# Output of a DFT surrogate for materials that may not exist

When tetragonal ordered Ge0.25Si0.75S2 (P-4, no. 81) (at 300 kelvin) is calculated with ML-r2SCAN+rVV10, the lattice thermal diffusivity is 5.3 mm²/s.
We ran ML-r2SCAN+U on triclinic NiCr2Ti3(AsO4)6 (P1, no. 1) and found that its predicted volume deformation potential of the minimum direct band gap is 2.70 eV.
When CuNiV4O12 (P-1) is calculated with ML-r2SCAN+U, the me*[001] is 6.7 m_0.
When triclinic Cd(C4H3N2Cl)2(SCN)2 (P-1, no. 2) is calculated with ML-r2SCAN+rVV10 shifted to the HSE06 gap, the zero-frequency electronic refractive index is 1.84.
When monoclinic Ca3Si2SnTe3O18 (P21, no. 4) is calculated with ML-r2SCAN, the total magnetic moment per atom is 0.000 μ_B/atom.
When cubic ZrCoZnMn (F-43m, no. 216) is calculated with ML-r2SCAN, the interband imaginary permittivity ε″ at 5 eV is 9.6.
We ran ML-r2SCAN on RuCuIn4 (I4/mcm) and found that its imaginary part of the dielectric constant at a wavelength of 633 nm is 15.8.
We ran ML-r2SCAN+rVV10 shifted to the HSE06 gap on Cs2CuICl6 (I4/mmm) and found that its absorption threshold for vertical transitions at α = 1 μm⁻¹ is 0.99 eV.